formula; space group; case; method; remark; result
LiTaCl6; R-3; (11-20) surface; ML-RPBE; -; *CO adsorption energy ΔE from RPBE -0.05 eV
ordered Co2Mo0.5W0.5N4; Cc; -; ML-DFT-r2SCAN; -; E_form -0.05 eV per atom
WMn4Co8Si3 (tungsten manganese cobalt silicide); Pm-3m; -; ML-DFT-r2SCAN; -; predicted E_g 0.00 eV
Cs3BaSbTe2Se2; P-1; -; ML-DFT-r2SCAN; -; r2SCAN electronic dielectric constant 4.65
Ga0.75Al0.25Sb/InAs interface (substrate: GaSb(001)); -; -; ML-HSE06 with spin–orbit coupling; this method failed a lab check; conduction band offset of InAs with respect to Al0.25Ga0.75Sb -1.10 eV
MnHf14Sb (manganese hafnium antimonide); Amm2; -; ML-DFT-r2SCAN; -; Drude plasma energy ħΩ_p 1.93 eV
non-crystalline Si-Y-Ta-O (cation ratio Si:Y:Ta = 56:29:15); -; -; ML-DFT-r2SCAN; a learned potential made the glass; formation energy per atom -3.17 eV per atom
Co(0001) coating on Sr-terminated SrZrO3(010); -; -; ML-r²SCAN+rVV10 with HSE06 band edges; -; n-SBH 1.76 eV
BiHPb2Au4O9; P-1; -; ML-DFT-r2SCAN; -; predicted E_g 1.00 eV
ordered NaRb1.5K0.5NbO4; P1; -; ML-PBE0; -; predicted E_g 6.13 eV
I4/mmm SrGa4(112)/P-4m2 InGaSb2(001) [zincblende (100)]; -; -; ML-r²SCAN+rVV10 with HSE06 band edges; this method failed a lab check; n-SBH 0.10 eV
Sr6ScAl(BO3)6; R-3; Sn on the B site; ML-r²SCAN with HSE06 band edges; further charges may be stable; (+/0) CTL above the VBM 3.65 eV
intermetallic Fe5Pd14Rh; P4/mmm; neutral Rh vacancy, Rh-rich conditions; ML-DFT-r2SCAN; -; formation energy E_f 1.03 eV
Sr6O4(BO3)(NO3); Pmmn; (001) surface plane, from the bulk band edges; ML-r²SCAN+rVV10; -; ionization energy 3.59 eV
Sb2Te3 monolayer supported on TaN(100); -; -; ML-r²SCAN+rVV10; -; unrelaxed work of separation W_sep 1.86 J m⁻²
MnPdO4; P21212; -; ML-r²SCAN+U; -; m_e* 1.06 m₀
MgMoN2 (magnesium molybdenum nitride); P6_3/mmc; H at an interstitial site; ML-DFT-HSE06; further charges may be stable; (+/0) CTL above the VBM 1.06 eV
La6Ga11RuO28 (lanthanum gallium ruthenium oxide); C2; -; ML-r²SCAN+rVV10; -; bulk modulus B 129 GPa
LaAlZn2Hg2Te6; Cc; -; ML-r²SCAN+rVV10; -; m_e* 0.32 m₀
Ti5Al2Si6C10; R-3m; (10-14) surface; ML-DFT-r2SCAN; -; surface energy σ 2.08 J m⁻²
Ba3Ga3Sb5 (barium gallium antimonide); R-3c; Tm on the Ba site, at the defect's most favorable μ limit; ML-r²SCAN+rVV10 with HSE06 band edges; further charges may be stable; midgap formation energy 1.38 eV
SmBO3 (samarium borate); Pna2_1; -; ML-DFT-r2SCAN; -; static k value 12.2
La0.5Bi0.5Ga0.75In0.25O3/PbTi0.75Zr0.25O3 interface (substrate: SrTiO3(001)); -; -; an ML model of a dielectric-dependent hybrid with spin–orbit coupling; this method failed a lab check; valence band offset of La0.5Bi0.5Ga0.75In0.25O3 with respect to PbZr0.25Ti0.75O3 -0.36 eV
AgAu2Ge2Si3P6; I-42m; -; ML-DFT-r2SCAN; -; m_e* 0.28 m₀